Estimates for ideal, clean interfaces

## Sr(111) on PdSi(011) (MnP structure)
ML-r2SCAN+rVV10 results
remark: this method has passed no lab check, and failed one on pairs that react
work of separation: 2.32 J/m²

## Na2O(110) covered by V(110)
ML-r2SCAN+rVV10 results
remark: this method failed a lab check: a work of adhesion's change between two substrates
work of separation: 1.77 J/m²

## TiRu(110)/Li2Se(111) interface
ML-r2SCAN+rVV10 results
remark: this method failed a lab check: work of separation
work of separation: 0.8 J/m²

## SrCl2(111)/BaMg2P2(0001) interface
ML-r2SCAN+rVV10 results
work of separation: 0.32 J/m²

## hexagonal NbN(10-11)/MoP(0001) interface
ML-r2SCAN+rVV10 results
work of separation: 4.89 J/m²

## NiSi2(110) covered by Rh(111)
ML-r2SCAN+rVV10 results
remark: this method has passed no lab check, and failed one on pairs that react
work of separation: 4.55 J/m²

## Fm-3m ThN(100) on Im-3m Li(110)
ML-r2SCAN+rVV10 results
work of separation: 1.3 J/m²

## CuZn(110) on Ta2C(0001) (anti-CdI2 structure)
ML-r2SCAN+rVV10 results
remark: this method has passed no lab check, and failed one on pairs that react
work of separation: 4.08 J/m²

## P-31m Ta2N(11-2-1) on Pnnm CrB4(001)
ML-r2SCAN+rVV10 results
work of separation: 4.46 J/m²

## Zr5Si3(0001)/RbLuS2(0001) interface
ML-r2SCAN+rVV10 results
remark: this method failed a lab check: work of separation
work of separation: 0.87 J/m²

## HfTe3(001)/MoSi2(110) interface
ML-r2SCAN+rVV10 results
work of separation: 1.19 J/m²

## Mo-terminated MoB2(0001) covered by Mg(0001)
ML-r2SCAN+rVV10 results
remark: this method has passed no lab check, and failed one on pairs that react
work of separation: 2.64 J/m²

## TiB(101)/Ge(110) interface
ML-r2SCAN+rVV10 results
remark: this method failed a lab check: work of separation
work of separation: 3.34 J/m²

## P63/mmc Co(10-11) on P63/mmc Cr2AlC(0001)
ML-r2SCAN+rVV10 results
work of separation: 5.28 J/m²

## V(100)/SrS2(100) interface
ML-r2SCAN+rVV10 results
remark: this method failed a lab check: work of separation
work of separation: 3.84 J/m²

## RbErO2(10-14)/RbSmS2(10-14) interface
ML-r2SCAN+rVV10 results
work of separation: 0.65 J/m²

## Ta2Se(001)/Nb2C(100) interface
ML-r2SCAN+rVV10 results
work of separation: 1.85 J/m²

## PrPt2(111)/rhombohedral Ga2O3(01-12) interface
ML-r2SCAN+rVV10 results
remark: this method failed a lab check: work of separation
work of separation: 2.6 J/m²

## HfB2(0001)/Pt(110) interface
ML-r2SCAN+rVV10 results
work of separation: 6.5 J/m²

## P63/mmc K3Sb(10-10) on C2/m SrBi2O4(100)
ML-r2SCAN+rVV10 results
work of separation: 0.2 J/m²

## V3Si(111)/Ge(111) interface
ML-r2SCAN+rVV10 results
remark: this method failed a lab check: work of separation
work of separation: 3.56 J/m²

## Ba(110) on Sn-ended Ti2SnC(0001) (211 MAX structure)
ML-r2SCAN+rVV10 results
remark: this method has passed no lab check, and failed one on pairs that react
work of separation: 2.06 J/m²

## Sb(0001)/Y4C5(110) interface
ML-r2SCAN+rVV10 results
work of separation: 1.02 J/m²

## Au(111)/GaF3(01-12) interface
ML-r2SCAN+rVV10 results
remark: this method failed a lab check: work of separation
work of separation: 0.46 J/m²